1. monoclinic Zr3V2O7 [Cm]: ML-r²SCAN+U mh* 4 m₀
2. InSb/CdMgS (Cd fraction 0.875) interface (substrate: InP(110)): ML-HSE06+SOC (remark: this method failed a lab check) conduction band offset ΔEc (positive if lower in InSb) -0.1 eV
3. Y5Si3 on a N-terminated diamond(110) substrate: ML-DFT-r2SCAN specific interfacial energy 4.4 J m⁻²
4. Ca3La4Al2Zn4Cu2 [R3]: ML-DFT-r2SCAN predicted energy band gap 0.0 eV
5. In0.5Ga0.5As0.9375Sb0.0625/In0.125Al0.625Ga0.25As0.4375Sb0.5625 on InP(001): ML-HSE06+SOC (remark: this method failed a lab check) conduction band offset ΔEc (positive if lower in In0.5Ga0.5As0.9375Sb0.0625) 1.0 eV
6. orthorhombic ZrSn2O6 [Pmn2_1], (010) slab, from the bulk band edges: ML-DFT-r2SCAN valence band maximum below the vacuum level 8.1 eV
7. Mo3Ru on amorphous HfO2 with 7 O/nm² between them: ML-DFT-r2SCAN (remark: a learned potential made the glass) work per unit area to separate the interface without relaxation 2.8 J m⁻²
8. hexagonal Hf4CrC2As [P-6m2]: ML-DFT-r2SCAN bulk modulus B0 158 GPa
9. monolayer WS2 on graphite: ML-r²SCAN+rVV10 with HSE06 band edges (remark: this method failed a lab check) Ec − EF at the interface 0.7 eV
10. t-ZrO2(001)/monoclinic InGa3N4(010) [wurtzite (11-20)] heterointerface: ML-r²SCAN+rVV10 with HSE06 band edges valence band offset ΔEv (positive if lower in InGa3N4) -2.1 eV
11. rhombohedral TiSb3S8 [R-3m]: ML-r²SCAN+rVV10 E_f -0.5 eV per atom
12. AlCr deposited on a-Al2O3: ML-DFT-r2SCAN (remark: a learned potential made the glass; this method failed a lab check) effective gate work function φm,eff 3.6 eV
13. AuMo deposited on a-Al2O3, interfacial oxygen 7 nm⁻²: ML-DFT-r2SCAN (remark: a learned potential made the glass; this method failed a lab check) effective gate work function φm,eff 5.7 eV
14. amorphous bismuth silicon oxide (Bi0.63Si0.37O1.685): ML-r²SCAN+rVV10 (remark: a learned potential made the glass) density ρ 6.7 g cm⁻³
15. Y11V3O24 [P1]: ML-DFT-r2SCAN (remark: without LO-TO splitting) top zone-centre optical mode 866 cm-1
16. cubic CoSc2Se4 [Fd-3m]: ML-DFT-r2SCAN E_f -1.5 eV per atom
17. monoclinic KNaCdO2 [C2/c], (010) slab, from the bulk band edges: ML-DFT-r2SCAN valence band maximum below the vacuum level 3.7 eV
18. orthorhombic YCu6Au6 [Immm]: ML-DFT-r2SCAN bulk modulus B0 142 GPa
19. triclinic Nb2Se9 [P-1]: ML-r²SCAN+rVV10 average LTC at 300 K excluding isotope scattering, from r2SCAN Boltzmann transport calculations 1.3 W/m-K
20. tetragonal LaRh2PtGe [I4mm]: ML-DFT-HSE06 predicted energy band gap 0.0 eV
21. 3C-Ag(111)/columbite-type MgNb2O6(100) interface, coincidence cell 2: ML-r²SCAN+rVV10 (remark: this method failed a lab check) work per unit area to separate the interface into two free surfaces 0.8 J m⁻²
22. amorphous Sn39Sb16Te45: ML-r²SCAN+D3 (remark: a learned potential made the glass) formation energy -0.1 eV per atom
23. tetragonal Ti5Sn2As [I4/mcm]: ML-DFT-r2SCAN predicted energy band gap 0.0 eV
24. cubic CsF(100)/tetragonal BaHfN2(001) heterointerface: ML-r²SCAN+rVV10 with HSE06 band edges valence band offset ΔEv (positive if lower in BaHfN2) -5.1 eV
25. hexagonal PbTaS2 [P6_3/mmc]: ML-DFT-r2SCAN plasma energy ħω_p 4.4 eV
26. HgCdS (Hg fraction 0.0625)/In0.6875Al0.3125As0.625P0.375 interface (substrate: In0.75Ga0.25P(001)): ML-HSE06+SOC (remark: this method failed a lab check) conduction band offset ΔEc (positive if lower in Hg0.0625Cd0.9375S) 0.6 eV
27. cubic OF3 [Im-3]: ML-DFT-HSE06 optical dielectric constant 2.3
28. GdB2 on an AlGaAs2(001) substrate: ML-DFT-r2SCAN specific interfacial energy 0.0 J m⁻²
29. Ta3Ru deposited on a-Al2O3: ML-DFT-r2SCAN (remark: a learned potential made the glass; this method failed a lab check) effective gate work function φm,eff 3.9 eV
30. monoclinic FeScSi2O7 [C2]: ML-r²SCAN+U+rVV10 mh* 5 m₀
31. monoclinic LiRbPSe3 [P2_1/c]: ML-DFT-r2SCAN high-frequency dielectric constant ε∞ (r2SCAN) 4.4
32. orthorhombic Ir2GaAs [Pmn2_1]: ML-r²SCAN+rVV10 shear modulus of elasticity 71 GPa